These calculated values have been blurred a little, so none is exact

Task: estimate the approximate HSE06 result for the Al_Zr-V_O complex in Hf0.5Zr0.5O2 in hafnia's polar orthorhombic form, with Hf and Zr in alternate (001) planes.
Answer: +2/+1 thermodynamic level (from VBM) 0.38 eV

Q: What does approximate HSE06 give for the P_Ge substitutional defect with interstitial F as its nearest neighbour in diamond-cubic Ge?
A: The binding energy (positive if they attract) (Fermi level at the conduction band's bottom) is 0.59 eV.